Surrogate-model predictions

P6/mmm TiB2(0001) on Pmc21 InGaN2(100) [wurtzite (11-20)]; ML-estimated r2SCAN+rVV10 (remark: this method failed a lab check: work of separation); separation work 4.59 J/m^2
rutile RuO2 (110)/rhombohedral Y2C (0001); ML-estimated r2SCAN+rVV10; separation work 4.8 J/m^2
cubic Nb3Sn (100)/tetragonal Th2N2Te (101); ML-estimated r2SCAN+rVV10 (remark: this method failed a lab check: work of separation); separation work 1.59 J/m^2
tetragonal TiAl (101)/rhombohedral InF3 (0001); ML-estimated r2SCAN+rVV10 (remark: this method failed a lab check: work of separation); separation work 2.28 J/m^2
C15 ZrW2 (100)/orthorhombic MoO3 (100); ML-estimated r2SCAN+rVV10 (remark: this method failed a lab check: work of separation); separation work 4.23 J/m^2
cuprite Cu2O (110)/cubic ScNiBi (110); ML-estimated r2SCAN+rVV10; separation work 2.23 J/m^2
Pnma Ni2Si(101) on P42/mnm MgH2(101); ML-estimated r2SCAN+rVV10 (remark: this method failed a lab check: work of separation); separation work 1.88 J/m^2
P63/mmc Re(0001) on R-3 CrBr3(0001); ML-estimated r2SCAN+rVV10 (remark: this method failed a lab check: work of separation); separation work 0.46 J/m^2
Fm-3m TiC(100) on P6/mmm AlB2(0001); ML-estimated r2SCAN+rVV10; separation work 2.48 J/m^2
Sr (111)/Ga-terminated Ti2GaC (0001) interface; ML-estimated r2SCAN+rVV10 (remark: this method has passed no lab check, and failed one on pairs that react); ideal work of separation (W_sep) 1.82 J/m^2
P6/mmm YSi2(11-20) on Fd-3m MgCu2(110); ML-estimated r2SCAN+rVV10; separation work 2.21 J/m^2
cubic TiW (111) [bcc (111)]/anti-ThCr2Si2-type Gd2BiO2 (001); ML-estimated r2SCAN+rVV10; separation work 3.13 J/m^2
cubic Pd3Sn (110)/tetragonal GeO2 (110); ML-estimated r2SCAN+rVV10 (remark: this method failed a lab check: work of separation); separation work 1.26 J/m^2
Fm-3m Ac(111) on Pnma BaCl2(001); ML-estimated r2SCAN+rVV10 (remark: this method failed a lab check: work of separation); separation work 0.58 J/m^2
cubic MgAg (111)/cubic AgBr (100); ML-estimated r2SCAN+rVV10 (remark: this method failed a lab check: work of separation); separation work 1.49 J/m^2
orthorhombic LaRh (010)/orthorhombic Nb2C (011); ML-estimated r2SCAN+rVV10; separation work 2.33 J/m^2
rock-salt MgO (100)/orthorhombic Ba3P4 (010); ML-estimated r2SCAN+rVV10; separation work 0.43 J/m^2
cubic PdCu3 (100)/monoclinic V2O5 (001); ML-estimated r2SCAN+rVV10 (remark: this method failed a lab check: work of separation); separation work 1.32 J/m^2
tetragonal NbPd3 (112)/rhombohedral GaF3 (10-14); ML-estimated r2SCAN+rVV10 (remark: this method failed a lab check: work of separation); separation work 1.33 J/m^2
β-Mn-type Mo3Al2C (110)/cubic FeNi3 (110); ML-estimated r2SCAN+rVV10; separation work 4.39 J/m^2
orthorhombic LaRh (010)/tetragonal Ti2N (110); ML-estimated r2SCAN+rVV10; separation work 2.42 J/m^2
β-Mo2N (001)/cubic BaZrO3 (100); ML-estimated r2SCAN+rVV10 (remark: this method failed a lab check: work of separation); separation work 2.84 J/m^2
cubic Si (110)/cubic NbRuSb (110); ML-estimated r2SCAN+rVV10; separation work 2.71 J/m^2
fcc Co (111)/cubic LaRh2 (111); ML-estimated r2SCAN+rVV10; separation work 2.83 J/m^2
Pnma PtSi(011) on P63/mmc WB2(0001); ML-estimated r2SCAN+rVV10; separation work 4.01 J/m^2
rhombohedral Bi (01-12)/cubic RuSi (110); ML-estimated r2SCAN+rVV10 (remark: this method failed a lab check: work of separation); separation work 1.77 J/m^2
cubic LaPb3 (110)/hexagonal Zr5Al3C (10-10); ML-estimated r2SCAN+rVV10; separation work 1.94 J/m^2
Na (110)/WO3 (001) interface; ML-estimated r2SCAN+rVV10 (remark: this method failed a lab check: a work of adhesion's change between two substrates); ideal work of separation (W_sep) 1.83 J/m^2
P6/mmm NbAu2(11-20) on Fm-3m Li2S(110); ML-estimated r2SCAN+rVV10 (remark: this method failed a lab check: work of separation); separation work 1.41 J/m^2
P2/c ScNbO4(110) on R-3m LaSb5O12(10-14); ML-estimated r2SCAN+rVV10; separation work 1.16 J/m^2
AuCu3-type TmIn3 (100)/tetragonal Ta3B2 (100); ML-estimated r2SCAN+rVV10; separation work 3.41 J/m^2
cubic BaMoO3 (100)/rhombohedral MgCN2 (01-12); ML-estimated r2SCAN+rVV10 (remark: this method failed a lab check: work of separation); separation work 0.94 J/m^2